ML estimates (not calculations):

## NbSb/a-ZrO2, with 4.5 O/nm² at the interface
ML-r2SCAN meta-GGA results
remark: a learned potential made the glass; this method failed a lab check
EWF: 4.43 eV

## crystalline RhTa/a-Al2O3, with 2 O/nm² at the interface
ML-r2SCAN meta-GGA results
remark: a learned potential made the glass; this method failed a lab check
EWF: 4.34 eV

## crystalline Si3ZrN4 on amorphous HfO2
ML-r2SCAN meta-GGA results
remark: a learned potential made the glass; this method failed a lab check
EWF: 3.79 eV

## Pt3Pb/a-HfO2
ML-r2SCAN meta-GGA results
remark: a learned potential made the glass; this method failed a lab check
EWF: 4.66 eV

## crystalline MoPbC2/a-Al2O3, with 7 O/nm² at the interface
ML-r2SCAN meta-GGA results
remark: a learned potential made the glass; this method failed a lab check
EWF: 4.70 eV

## PbSi3/a-ZrO2
ML-r2SCAN meta-GGA results
remark: a learned potential made the glass; this method failed a lab check
EWF: 4.08 eV

## Sc3W on amorphous SiO2
ML-r2SCAN meta-GGA results
remark: a learned potential made the glass; this method failed a lab check
EWF: 3.29 eV

## AlIr/a-HfSiO4, with 7 O/nm² at the interface
ML-r2SCAN meta-GGA results
remark: a learned potential made the glass; this method failed a lab check
EWF: 4.85 eV

## Zr3Nb/a-HfO2
ML-r2SCAN meta-GGA results
remark: a learned potential made the glass; this method failed a lab check
EWF: 3.54 eV

## crystalline Mo3NbN4 on amorphous HfO2 with 4.5 O/nm² between them
ML-r2SCAN meta-GGA results
remark: a learned potential made the glass; this method failed a lab check
EWF: 4.95 eV

## AlLu/a-Al2O3, with 2 O/nm² at the interface
ML-r2SCAN meta-GGA results
remark: a learned potential made the glass; this method failed a lab check
EWF: 3.40 eV

## MoN/a-HfO2
ML-r2SCAN meta-GGA results
remark: a learned potential made the glass; this method failed a lab check
EWF: 4.13 eV

## crystalline TaAlC2 on amorphous ZrO2 with 2 O/nm² between them
ML-r2SCAN meta-GGA results
remark: a learned potential made the glass; this method failed a lab check
EWF: 3.71 eV

## PbTi/a-HfSiO4
ML-r2SCAN meta-GGA results
remark: a learned potential made the glass; this method failed a lab check
EWF: 4.24 eV

## NbSi/a-SiO2
ML-r2SCAN meta-GGA results
remark: a learned potential made the glass; this method failed a lab check
EWF: 4.23 eV

## crystalline Ni3Pt/a-HfSiO4
ML-r2SCAN meta-GGA results
remark: a learned potential made the glass; this method failed a lab check
EWF: 5.04 eV